Neural-network predictions for known or invented materials

Task: estimate the ML-r2SCAN+rVV10 result for amorphous Si88B12 oxynitride with 5% N (remark: a learned potential made the glass).
Answer: mass density 2.20 g/cm³

Q: What does ML-PBEsol + spin-orbit coupling give for Zr$_4$NiRu$_3$ (No. 229)?
A: The room-temperature resistivity is 19.2 μΩ cm.

Q: What does ML-r2SCAN+rVV10 with HSE06 band edges give for rhombohedral MoS$_2$ (0001) on ε-GaSe (0001)?
A: The valence band discontinuity ΔE$_v$ (positive if higher in MoS$_2$) is -0.21 eV.

Task: estimate the ML-r2SCAN+rVV10 result for KH$_7$S$_3$Te$_3$ (No. 12) (remark: without LO-TO splitting).
Answer: highest-frequency Γ mode without LO–TO splitting 2796 cm^-1

Q: What does ML-HSE06 give for Cl on O's site in Sn3GeO8 (Immm) (remark: further charges may be stable)?
A: The ε(0/+) − E$_v$ is 2.87 eV.

Q: What does ML-r²SCAN give for Ba$_2$AlNO$_6$ (30$\bar{3}$4) (No. 194)?
A: The VBM depth below vacuum is 4.81 eV.

Task: estimate the ML-r2SCAN+rVV10 with HSE06 band edges result for Rh(111) on GaPO4(01−12) (berlinite structure).
Answer: Φ$_{Bn}$ 2.70 eV

Task: estimate the ML-r2SCAN+rVV10 result for Na$_{11}$Mo$_4$Pd$_3$O$_{12}$F$_8$ (No. 38).
Answer: shear elastic modulus 50 GPa

Task: estimate the ML-HSE06 result for a potassium-site vacancy in K$_2$Ca$_6$Pt$_4$O$_{15}$ (No. 13) (remark: further charges may be stable).
Answer: ε(-/0) − E$_v$ 0.39 eV

Q: What does ML-r²SCAN give for HgP$_2$ (No. 33)?
A: The high-frequency dielectric constant is 11.4.

Task: estimate the ML-r2SCAN+rVV10 result for CuTeSCl (No. 14).
Answer: m$_h$* 2.65 m_0

Task: estimate the ML-HSE06 + spin-orbit coupling result for In0.5625Al0.4375As0.875Sb0.125/Al0.375Ga0.625Sb on InP(001) (remark: this method failed a lab check).
Answer: valence band discontinuity ΔE$_v$ (positive if higher in In$_{0.5625}$Al$_{0.4375}$As$_{0.875}$Sb$_{0.125}$) -0.74 eV

Task: estimate the ML-r²SCAN result for CeTh3Sn2O12 (I41/amd).
Answer: average electron effective mass 30 m_0

Q: What does ML-r2SCAN+rVV10 give for the La$_2$GeI$_2$ bilayer (remark: this method failed a lab check)?
A: The reversible work of separation per unit interface area is 0.197 J/m².

Task: estimate the ML-r²SCAN result for crystalline Pt$_3$Nb in contact with a-HfO$_2$, with 4.5 interfacial O atoms per nm² (remark: a learned potential made the glass).
Answer: work of separation with slabs frozen at the interface geometry 3.51 J/m²

Task: estimate the ML model of the study of adsorption in HSE06+D4 (starting from r2SCAN's structures) result for TiPtAs (111) (No. 216).
Answer: adsorption energy E$_{ads}$ of CO calculated using HSE06 with the D4 dispersion correction -1.43 eV